Estimates, from a fitted model

For each compound: ML-estimated refraction index; ML-estimated optical dielectric constant; ML-estimated volume per atom [Å³ per atom]
SrGaH2O2F3 1.55, 2.44, 10.89
KSm5Mg3V6O26 1.98, 3.84, 13.51
Ag2CdS2O8 1.73, 3.02, 13.14
(NH4)2NaScF6 [Fm-3m] 1.43, 2.07, 8.89
Cd3Ga2Ge3O12 garnet 1.94, 3.69, 11.42
Rb6SI4 1.73, 2.79, 45.2
Mn3Hg2Br8 2.02, 4.13, 28.8
metaarsenic acid (HAsO3) 1.73, 3.05, 10.37
As0.06P0.94 3.31, 10.0, 20.4
scandium tribromide (ScBr3) 1.98, 3.78, 30.5
Ru3IrS8 3.90, 14.0, 14.85
Rb2SrBr2O7 1.61, 2.74, 18.17
NdHAs2O7·3H2O 1.63, 2.71, 10.91
Ca2VBrO4 [Pbcm] 1.88, 3.54, 16.05
Zn0.9071Hg0.0789Te0.755Sb0.259 3.14, 9.1, 28.3
LiCdF3 1.49, 2.20, 11.72